Estimated by a model fitted to DFT

At the ML-estimated r2SCAN+rVV10 level, an Ir(111) coating on TaSi$_2$(0001) (C40 type) (remark: this method has passed no lab check, and failed one on pairs that react) shows a work of separation of 4.99 J/m².

According to ML-estimated r2SCAN+rVV10, Mo(110) on Si-ended V3Si(111) (A15 structure) (remark: this method has passed no lab check, and failed one on pairs that react) has a work of separation of 4.53 J/m².

At the ML-estimated r2SCAN+rVV10 level, rutile-type RuO$_2$(110)/cubic HfPdSn(110) (remark: this method failed a lab check: work of separation) shows a work of separation of 3.74 J/m².

At the ML-estimated r2SCAN+rVV10 level, hexagonal TaB$_2$(10-11)/tetragonal Ta$_2$Si(211) shows a work of separation of 3.86 J/m².

At the ML-estimated r2SCAN+rVV10 level, CrB-type TaB(010)/cubic Ge(110) (remark: this method failed a lab check: work of separation) shows a work of separation of 4.09 J/m².

At the ML-estimated r2SCAN+rVV10 level, Pm-3m ScPd3(110) on P-6m2 WC(10-10) shows a work of separation of 3.62 J/m².

According to ML-estimated r2SCAN+rVV10, orthorhombic ZrPtGe(101)/monoclinic AsS$_2$(100) (remark: this method failed a lab check: work of separation) has a work of separation of 1.98 J/m².

At the ML-estimated r2SCAN+rVV10 level, cubic GaP(110)/tetragonal MgF$_2$(110) shows a work of separation of 0.38 J/m².

According to ML-estimated r2SCAN+rVV10, P63/mmc K3Bi(10-10) on P63/mmc InSe(0001) has a work of separation of 0.28 J/m².

According to ML-estimated r2SCAN+rVV10, trigonal Sm$_2$O$_2$Se(01-11)/tetragonal AlInP$_2$(100) [zincblende (110)] has a work of separation of 0.89 J/m².

At the ML-estimated r2SCAN+rVV10 level, HfB₂(101̄1) on RbLaS₂(101̄4) (remark: this method failed a lab check: work of separation) shows a work of separation of 1.33 J/m².

According to ML-estimated r2SCAN+rVV10, P6/mmm TaB2(10-11) on Fm-3m LaMg3(110) has a work of separation of 2.57 J/m².

At the ML-estimated r2SCAN+rVV10 level, rhombohedral Bi$_2$Se$_3$(0001)/rhombohedral KLaO$_2$(10-14) shows a work of separation of 0.41 J/m².

At the ML-estimated r2SCAN+rVV10 level, zircon-type CaCrO$_4$(101)/cubic InAs(110) shows a work of separation of 0.38 J/m².

At the ML-estimated r2SCAN+rVV10 level, a Ga(010) coating on Mo-ended SrMoO$_3$(001) (cubic perovskite type) (remark: this method has passed no lab check, and failed one on pairs that react) shows a work of separation of 1.5 J/m².

According to ML-estimated r2SCAN+rVV10, trigonal Co$_2$AlSi$_2$(01-11)/tetragonal Ba$_2$ZrO$_4$(001) (remark: this method failed a lab check: work of separation) has a work of separation of 1.06 J/m².